At the ML-r²SCAN level, one germanium and one scandium atom with their lattice sites swapped in Sc2Ge (Pnma, No. 62) (charge: 0) shows an antisite pair formation energy (nearby sites) of 3.63 eV. According to ML-r²SCAN, one germanium and one manganese atom with their lattice sites swapped in MnFe2Co4Ge (I4/mmm, No. 139) (charge: 0) has an antisite pair formation energy (nearby sites) of 0.39 eV. According to ML-r²SCAN, one cobalt and one nickel atom with their lattice sites swapped in Co5Ni3Pd2 (P31m, No. 157) (charge: 0) has an antisite pair formation energy (nearby sites) of -0.13 eV. At the ML-r²SCAN level, one copper and one silicon atom with their lattice sites swapped in ZnCuSi2 (P4/nmm, No. 129) (charge: 0) shows an antisite pair formation energy (nearby sites) of 0.60 eV. At the ML-r²SCAN level, Sb and W on each other's sites in LaWSbO6 (P212121) (charge: 0) shows an antisite pair formation energy (nearby sites) of 2.18 eV. According to ML-r2SCAN+rVV10, one gallium and one sulfur atom with their lattice sites swapped in trigonal FeGa2S4 (charge: 0) has an antisite pair formation energy (nearby sites) of 3.52 eV. At the ML-r2SCAN+U level, one bismuth and one vanadium atom with their lattice sites swapped in VBiF6 (R-3, No. 148) (charge: 0) shows an antisite pair formation energy (nearby sites) of 1.69 eV. At the ML-r²SCAN level, one aluminum and one phosphorus atom with their lattice sites swapped in P2Al9 (P21/c, No. 14) (charge: 0) shows an antisite pair formation energy (nearby sites) of 1.32 eV. At the ML-r²SCAN level, one nickel and one yttrium atom with their lattice sites swapped in YPd9Ni2 (P4/mmm, No. 123) (charge: 0) shows an antisite pair formation energy (nearby sites) of 0.25 eV. At the ML-r²SCAN level, one gallium and one indium atom with their lattice sites swapped in GaIn2 (I4/mcm, No. 140) (charge: 0) shows an antisite pair formation energy (nearby sites) of 0.26 eV. According to ML-r2SCAN+U, one molybdenum and one manganese atom with their lattice sites swapped in MnMo2O4 (Fd-3m, No. 227) (charge: 0) has an antisite pair formation energy (nearby sites) of 2.05 eV. At the ML-r²SCAN level, Al and Mg on each other's sites in MgAlFe6Ni4 (P4/mmm) (charge: 0) shows an antisite pair formation energy (nearby sites) of -0.16 eV. According to ML-r²SCAN, one calcium and one tantalum atom with their lattice sites swapped in Ca5Ta4O15 (P-3m1, No. 164) (charge: 0) has an antisite pair formation energy (nearby sites) of 2.58 eV. At the ML-r²SCAN level, one nickel and one silicon atom with their lattice sites swapped in ONiSi (I41md, No. 109) (charge: 0) shows an antisite pair formation energy (nearby sites) of 2.38 eV. At the ML-r²SCAN level, one sulfur and one tellurium atom with their lattice sites swapped in ordered ZnTe0.75S0.25 (P-43m, No. 215) (charge: 0) shows an antisite pair formation energy (nearby sites) of -0.15 eV. According to ML-r²SCAN, P and Sb on each other's sites in SbO(PO4) (P212121) (charge: 0) has an antisite pair formation energy (nearby sites) of 3.42 eV.